Estimates for ideal, clean interfaces

estimated r2SCAN+rVV10 gives tetragonal In(101) on top of hexagonal FeSn(0001) a work of separation of 2.22 J/m².
estimated r2SCAN+rVV10 gives orthorhombic Pd₇Se₄(110) on top of orthorhombic Y₃Ge₄(001) a work of separation of 2.84 J/m².
estimated r2SCAN+rVV10 predicts that F-43m ScAuSn(110) on F-43m CuCl(110) has a work of separation of 1.22 J/m².
estimated r2SCAN+rVV10 gives Pmmn Ag3Sn(021) on P-6m2 MoP(10-11) a work of separation of 2.3 J/m².
estimated r2SCAN+rVV10 gives orthorhombic Mo₂C(101) on top of tetragonal HfGeO₄(112) (remark: this method failed a lab check: work of separation) a work of separation of 2.63 J/m².
estimated r2SCAN+rVV10 predicts that hexagonal MoP(0001) on top of tetragonal HfO₂(101) (remark: this method failed a lab check: work of separation) has a work of separation of 1.94 J/m².
estimated r2SCAN+rVV10 gives hexagonal Ru(101̄0) on top of hexagonal KSnAs(101̄0) (remark: this method failed a lab check: work of separation) a work of separation of 2.23 J/m².
estimated r2SCAN+rVV10 gives P4/mmm TaRu(111) on I4/mmm Rb2CaH4(001) (remark: this method failed a lab check: work of separation) a work of separation of 0.95 J/m².
estimated r2SCAN+rVV10 predicts that hexagonal Zn(101̄0) on top of cubic CdTe(100) (remark: this method failed a lab check: work of separation) has a work of separation of 0.53 J/m².
estimated r2SCAN+rVV10 gives Os(0001) on YF3(010) (β-YF3 structure) (remark: this method failed a lab check: a work of adhesion's change between two substrates) a work of separation of 0.44 J/m².
estimated r2SCAN+rVV10 gives cubic TmIn₃(110) on top of trigonal MgCl₂(0001) (remark: this method failed a lab check: work of separation) a work of separation of 0.29 J/m².
estimated r2SCAN+rVV10 predicts that cubic Ti₂C(110) on top of cubic V(110) has a work of separation of 4.76 J/m².